Output of a DFT surrogate for possibly hypothetical materials (not simulated directly)

crystal & space group & method & result \\
\hline
La$_{18}$Al$_{2}$Pd$_{4}$Rh$_{5}$ & No. 6 & ML-r2SCAN & Drude plasma frequency 1.54 eV \\
Sc$_{6}$Ag$_{5}$Ba & No. 118 & ML-r2SCAN & Drude plasma frequency 2.79 eV \\
Ba2CoGe2 & P4/mbm & ML-r2SCAN, from the Fermi surface & mean free-carrier plasma frequency ω$_{pl}$ 1.58 eV \\
La$_{5}$Co$_{21}$B$_{4}$ & No. 191 & ML-r2SCAN & Drude plasma frequency 2.29 eV \\